Task: estimate the ML-r²SCAN+rVV10 with HSE06 band edges result for interstitial H (H_i) in tin diselenide (P-3m1, No. 164) (remark: further charges may be stable).
Answer: (0/+) thermodynamic transition level above the valence band edge 1.28 eV

Task: estimate the ML-r²SCAN+rVV10, averaged at 300 K result for indium antimonate (P21/c, No. 14).
Answer: direction-averaged hole mass 2.14 m_0

Task: estimate the ML-r²SCAN and HSE06 result for Sc5CuS8 (F-43m, No. 216).
Answer: high-frequency dielectric constant 6.30

Task: estimate the ML-r²SCAN+rVV10 result for As46P54 glass (remark: a learned potential made the glass).
Answer: formation energy E_f 0.10 eV/atom

Task: estimate the ML-r²SCAN result for Tl2PbS4 (Fd-3m, No. 227).
Answer: ε_elec from r2SCAN 9.5

Q: What does ML-r²SCAN+rVV10 give for NaScCd2Te4 (R-3c)?
A: The estimated band gap is 1.15 eV.

Task: estimate the ML-r²SCAN result for KNb2PS2 (P63/mmc).
Answer: ħω_p 2.35 eV

Q: What does ML-r²SCAN with HSE06's shift give for amorphous Hf59Al32Ti9 oxide (remark: a learned potential made the glass; this method failed a lab check)?
A: The estimated Tauc gap energy E_T is 4.36 eV.